Crystal; Theory; Valence offset (film less substrate) [eV]
P3221 SiO2(10-10) on Pmc21 InGaN2(010) [wurtzite (10-10)]; ML-r²SCAN+rVV10 with HSE06 band edges; -2.59
6H SiC(10-10) with a K2PdCl4(001) overlayer; ML-r²SCAN+rVV10 with HSE06 band edges; -0.71